Output of a DFT surrogate for materials that may not exist (not simulated directly).

We ran ML-r²SCAN on orthorhombic Mn₄SiN₂ (Cmcm) and found that its ħω_p (intraband, unscreened) is 2.33 eV.

When SrCa6Mg2In6Ir6 (Amm2) is calculated with ML-r²SCAN, the ħω_p (intraband, unscreened) is 2.80 eV.